These calculated values have been blurred a little, so none is exact.

The value we adopt for the approximate r2SCAN meta-GGA ΔE_seg (deepest site) of arsenic in titanium at 900 K is -0.31 eV.
When tin in molybdenum at 900 K is treated with approximate r2SCAN meta-GGA, the ΔE_seg (deepest site) is -1.2 eV.
In approximate r2SCAN meta-GGA, the ΔE_seg (deepest site) associated with barium in aluminum at 450 K is about -3.55 eV.
This section concerns Sn in Au at 500 K, whose ΔE_seg (deepest site) in approximate r2SCAN meta-GGA is -0.5 eV.
[approximate r2SCAN meta-GGA] The ΔE_seg (deepest site) for cobalt in rhodium at 500 K is 0.05 eV.
[approximate r2SCAN meta-GGA] The ΔE_seg (deepest site) for chlorine in silver at 900 K is -0.6 eV.
At the approximate r2SCAN meta-GGA level, the ΔE_seg (deepest site) for Br in Cu at 750 K is -1.57 eV.
Here the ΔE_seg (deepest site) for tungsten in platinum at 750 K is given by approximate r2SCAN meta-GGA as -0.28 eV.
In this work, the ΔE_seg (deepest site) for yttrium in nickel at 550 K at the approximate r2SCAN meta-GGA level is about -2.00 eV.
Applied to Fe in W at 600 K, approximate r2SCAN meta-GGA gives the ΔE_seg (deepest site) as -1.37 eV.
The short answer is that the approximate r2SCAN meta-GGA ΔE_seg (deepest site) for bismuth in copper at 600 K is -1.36 eV.
Here the ΔE_seg (deepest site) for hydrogen in tungsten at 700 K is given by approximate r2SCAN meta-GGA as about -1.3 eV.
The ΔE_seg (deepest site) for silver in ruthenium at 550 K, according to approximate r2SCAN meta-GGA, is -0.85 eV.
The approximate r2SCAN meta-GGA number for the ΔE_seg (deepest site) of chromium in aluminum at 850 K is -0.30 eV.
The approximate r2SCAN meta-GGA number for the ΔE_seg (deepest site) of Al in Mo at 650 K is about -0.67 eV.
